Surrogate-model predictions for materials that may not exist (not calculations):

Q: What does ML-r²SCAN give for Pb1 Se4 Sr3 in I4/mmm?
A: The electronic contribution to the dielectric constant from r2SCAN is 6.77.

Task: estimate the ML-r2SCAN+rVV10 result for a-Ge₁₄Sb₂₉Te₁₅S₄₂ (at.%) (remark: a learned potential made the glass).
Answer: energy of formation -0.14 eV atom⁻¹

Q: What does ML-r2SCAN+rVV10 on a learned potential's paths give for vacancy-mediated scandium self-diffusion in S1 Sc2 Te2 in R-3m (ion charge: 3, path: the easiest)?
A: The migration energy is 1.32 eV.

Q: What does ML-r2SCAN+rVV10 give for the At1 Ba2 Sb1(10-17) surface in R-3m?
A: The surface energy γ is 0.43 J/m².

Task: estimate the ML-r2SCAN+rVV10 with HSE06 band edges result for the Pt(100)–1L BiOI interface (remark: this method failed a lab check).
Answer: n-SBH -0.25 eV

Q: What does ML-r²SCAN give for Cu4 Hf2 Mg1 Y1 in R-3?
A: The estimated E_gap is 0.00 eV.

Task: estimate the ML-r²SCAN result for Ca-doped Cu at 850 K.
Answer: Gibbs free energy of grain boundary segregation -1.33 eV

Task: estimate the ML-r2SCAN+rVV10 with HSE06 band edges result for the TaSe₂–1L SnS interface (remark: this method failed a lab check).
Answer: n-SBH 1.90 eV

Q: What does ML-r2SCAN+rVV10 give for Br4 Ge1 in I-43m?
A: The enthalpy of formation is -0.65 eV atom⁻¹.

Q: What does ML-r2SCAN+D3 give for amorphous Ge52Te34Se14 (remark: a learned potential made the glass)?
A: The ΔE_f is 0.02 eV atom⁻¹.

Q: What does ML-r2SCAN+rVV10 with HSE06 band edges give for the NiAl(110)/antifluorite-type Li₂O(111) interface?
A: The n-SBH is 5.34 eV.

Q: What does ML-r2SCAN+rVV10 give for amorphous Si5Ge8Se73Te14 (remark: a learned potential made the glass)?
A: The energy of formation is -0.05 eV atom⁻¹.

Q: What does ML-HSE give for N3 O1 Ti8 in C2/m?
A: The estimated E_gap is 0.00 eV.

Q: What does ML-r²SCAN give for Ge4 Sc2 W3 in P2₁/c?
A: The estimated E_gap is 0.00 eV.

Task: estimate the ML-HSE result for As1 Mg9 N3 Sb2 in P4/mmm.
Answer: estimated E_gap 1.63 eV

Q: What does ML-r²SCAN give for the Ba1 Nb1 O3(211) surface in Pm-3m?
A: The electron work function is 2.56 eV.